Task: estimate the ML-r2SCAN result for the (118) surface of YIr2Al9 in I41/amd.
Answer: work function φ 4.1 eV

Q: What does ML-r2SCAN give for a (431)-oriented tetragonal intermetallic Fe₈Co₃Ru₄ surface in I4/m, no. 87?
A: The work function φ is 4.5 eV.

Q: What does ML-r2SCAN+rVV10 give for a (110)-oriented surface of cubic zirconium copper nitride (Zr₄Cu₂N) in Fd-3m, no. 227?
A: The work function φ is 3.5 eV.

Task: estimate the ML-r2SCAN result for a (010)-oriented surface of orthorhombic chromium nickel boride (Cr₃NiB₃) in Cmcm, no. 63.
Answer: work function φ 4.5 eV

Task: estimate the ML-r2SCAN+rVV10 result for the (101) surface of Ca4Ag3Al in Pmm2.
Answer: work function φ 2.9 eV

Q: What does ML-r2SCAN give for a (01-15)-oriented surface of rhombohedral neodymium rhodium germanide (Nd₂Rh₃Ge) in R-3m, no. 166?
A: The work function φ is 3.4 eV.

Q: What does ML-r2SCAN give for the (10-10) surface of Th2Zn6Ge3 in P-62m?
A: The work function φ is 3.9 eV.

Q: What does ML-r2SCAN give for a (001)-oriented tetragonal La₂₂TePd₁₅ surface in P4mm, no. 99?
A: The work function φ is 3.1 eV.

Task: estimate the ML-r2SCAN result for a (100)-oriented tetragonal intermetallic Co₂RuAl surface in P4/mmm, no. 123.
Answer: work function φ 4.4 eV

Q: What does ML-r2SCAN give for a (010)-oriented orthorhombic intermetallic Sr₃Pt₃Mg surface in Cmcm, no. 63?
A: The work function φ is 2.3 eV.

Q: What does ML-r2SCAN give for a (213)-oriented tetragonal intermetallic NaEu₃ surface in I4/mmm, no. 139?
A: The work function φ is 2.7 eV.

Task: estimate the ML-r2SCAN+rVV10 result for the (001) surface of Ti6Ge5 in Ibam.
Answer: work function φ 3.6 eV